Crystal & Symmetry & System & Theory & Remark & Result \\
\hline
monoclinic Na₂Sc₂TiS₆ & C2/m & native sodium interstitial (Naᵢ) & ML-DFT-HSE06 & further charges may be stable & (+/0) CTL above the VBM 1.72 eV \\
GaAs channel with an a-La₀.₉Zr₀.₁O₀.₉₄N₀.₄ dielectric & - & - & ML-r²SCAN with hybrid band edges & a learned potential made the glass; this method failed a lab check & conduction band offset ΔE_c (positive if lower in GaAs) 1.03 eV \\
orthorhombic HfRh & Pmma & - & ML-DFT-r2SCAN & - & heat of formation -0.89 eV/atom \\
ZrTiRu4Sn2 & P4/mmm & (110) surface & ML-r²SCAN+rVV10 & - & surface energy per unit area 2.42 J m⁻² \\
monoclinic Ba₃Mg₅Te₁₂F₇ & P2 & - & ML-DFT-r2SCAN & - & bulk modulus B 35.7 GPa \\
tetragonal Cr₃FePt₁₀Rh₂ & I4̄ & - & ML-DFT-r2SCAN & - & bare plasma frequency ω_pl 3.14 eV \\
amorphous Co–Fe–O (66 at.% Co, 19 at.% Fe and 15 at.% O) & - & - & ML-DFT-r2SCAN & a learned potential made the glass; the modulus is about 15% above a fully relaxed glass's & Young's modulus 138 GPa \\
trigonal Co₂GaSnGe & P3m1 & - & ML-DFT-r2SCAN & - & bulk modulus B 137 GPa \\
monoclinic Sn₅NbO₁₂ (110) & C2/m & - & ML-DFT-r2SCAN & - & vacuum work function 5.36 eV \\
Ni₂P in contact with AlN(101̄0) & - & - & ML-r²SCAN with HSE06 band edges & this method failed a lab check & n-type barrier height 2.58 eV \\
amorphous Ni71W29 oxide & - & - & ML-r²SCAN+rVV10 & a learned potential made the glass & volumetric mass density 6.07 g/cm^3 \\
monoclinic Sr₈ZnCo₁₅Sb₁₆ & Cm & - & ML-r²SCAN+rVV10 & - & bulk modulus B 62 GPa \\
β-Al₁.₂₅In₀.₂₅Ga₀.₅O₃–β-Al₁.₂₅In₀.₅Ga₀.₂₅O₃ heterointerface, (001) orientation, at the in-plane lattice constant of β-AlIn₀.₂₅Ga₀.₇₅O₃ & - & - & an ML model of a dielectric-dependent hybrid + SOC & this method failed a lab check & valence band offset ΔE_v (positive if lower in β-Al₁.₂₅In₀.₅Ga₀.₂₅O₃) -0.14 eV \\
W11Bi16I6 & P4212 & - & ML-r²SCAN+rVV10 & - & estimated band gap 0.23 eV \\
rhombohedral Hf₂TiN₂ (011̄5) & R3̄m & - & ML-DFT-r2SCAN & - & vacuum work function 3.37 eV \\
tetragonal magnesium (101) & P4₂/nnm & - & ML-DFT-r2SCAN & - & r2SCAN E_ad(H₂O) -0.71 eV \\
orthorhombic Mn₃TaO₈ & Cmc2₁ & - & ML-r²SCAN+U & - & bulk modulus B 158 GPa \\
amorphous SiO₂/HfO₂ interface modified by an oxide layer of 50 at.% Bi and 50 at.% Mg on a cation basis & - & - & ML-DFT-r2SCAN & a learned potential made the glass; this method failed a lab check; the HfO2 is largely crystalline & Vth change -0.590 V \\
Cr2Ti7N9 & Fm-3m & - & ML-DFT-r2SCAN & - & estimated band gap 0.00 eV \\
AuIn₂(111) contact to MoSe₂ monolayer & - & - & ML-r²SCAN+rVV10 & - & energy per unit area to separate the interface into unrelaxed slabs 0.44 J m⁻² \\
orthorhombic CuInPoSe & I2₁2₁2₁ & - & ML-r²SCAN+rVV10 & - & modulus of rigidity 18.1 GPa \\
In₀.₅₆₂₅Al₀.₄₃₇₅As₀.₈₇₅Sb₀.₁₂₅–Ga₀.₂₅In₀.₇₅P heterointerface, (001) orientation, at the in-plane lattice constant of InAs & - & - & ML-HSE06 + SOC & this method failed a lab check & valence band offset ΔE_v (positive if lower in In₀.₇₅Ga₀.₂₅P) 0.13 eV \\
tetragonal Sc₃Cu₅ & P4/mmm & - & ML-DFT-r2SCAN & - & estimated band gap 0.00 eV \\
cubic magnesium pyrovanadate (611) & Im3̄ & - & ML-DFT-r2SCAN & - & E_ad of O using r²SCAN 3.12 eV \\